ML-r²SCAN gives Ca2MgRh4Al (space group P4/mmm) an estimated energy gap of 0.00 eV. ML-r²SCAN predicts that a neutral O monovacancy (VO) in Sr2ScO3 (space group P4/nmm) (oxygen-rich environment) has an E_f of 6.65 eV. ML-HSE06 gives a H-for-S substitution (HS) in In2Si2As2S7 (space group R-3m) (remark: further charges may be stable) a (+1/0) level relative to the valence band maximum of 0.81 eV. ML-HSE06, on the structure from r2SCAN+U predicts that CaMn4Sn3F22 (space group P2_1/m) has a high-frequency dielectric constant of 2.21. ML-r2SCAN+U gives NdPdAsO6 (space group C2/c) (at 300 K) a κ_lat without phonon-isotope scattering of 10.5 W/m·K. ML-r2SCAN+rVV10 with HSE06 band edges predicts that P63mc KSnAs(10-10) on P3221 SiO2(01-11) has a ΔEv (KSnAs relative to SiO2) of 5.66 eV. ML-r2SCAN+rVV10 predicts that Tl(0001) on YF3(001) (β-YF3 structure) (remark: this method failed a lab check) has an ideal work of separation (W_sep) of 0.41 J m⁻². ML-r²SCAN gives anticotunnite Li2S a CBM effective mass of 0.57 m_0.